These calculated values have been blurred a little, so none is exact.

[approximate DFT-r2SCAN] The activation energy of diffusion for diffusion of Ni-site Ti via Ni vacancies in fcc nickel (Fm-3m, cubic) is 2.98 eV.
Based on approximate DFT-r2SCAN, the activation energy of diffusion for Ni migration by the vacancy mechanism in Cu (Fm-3m, fcc, on Cu's site, paired with a vacancy of Cu) is estimated at 2.62 eV.
In the case of diffusion of Pt-site Si via Pt vacancies in fcc platinum (Fm-3m, cubic) (remark: The final single points moved r2SCAN's barrier by -0.10 eV, so it depends on the k-points, or on which electronic state a run finds), the activation energy of diffusion from approximate DFT-r2SCAN is about 0.73 eV.
Modelling diffusion of Pt-site Al via Pt vacancies in fcc platinum (Fm-3m, cubic) with approximate DFT-r2SCAN, one finds that the activation energy of diffusion is about 2.00 eV.
Applied to diffusion of Cu-site Mn via Cu vacancies in fcc copper (Fm-3m, cubic), approximate DFT-r2SCAN gives the activation energy of diffusion as 2.77 eV.
Applied to diffusion of Al-site Cu via Al vacancies in fcc aluminum (Fm-3m, cubic), approximate DFT-r2SCAN gives the activation energy of diffusion as about 2.17 eV.
Approximate DFT-r2SCAN activation energy of diffusion for diffusion of W-site Mn via W vacancies in bcc tungsten (Im-3m, cubic): 5.79 eV.
If approximate DFT-r2SCAN is used for Re migration by the vacancy mechanism in Ag (Fm-3m, fcc, on Ag's site, paired with a vacancy of Ag) (remark: The lowest form has the vacancy as far from the guest as the definition allows, so they may repel, and be kept together only by the definition), the resulting activation energy of diffusion is about 2.04 eV.
The value we adopt for the approximate DFT-r2SCAN activation energy of diffusion of Ti migration by the vacancy mechanism in Ir (Fm-3m, fcc, on Ir's site, paired with a vacancy of Ir) is about 4.12 eV.
As for diffusion of Ru-site W via Ru vacancies in hcp ruthenium (P63/mmc, hexagonal), the activation energy of diffusion with approximate DFT-r2SCAN comes out at about 5.39 eV.
Within approximate DFT-r2SCAN, the activation energy of diffusion for diffusion of Pt-site Ru via Pt vacancies in fcc platinum (Fm-3m, cubic) (remark: The final single points moved r2SCAN's barrier by -0.27 eV, so it depends on the k-points, or on which electronic state a run finds) comes to 2.7 eV.
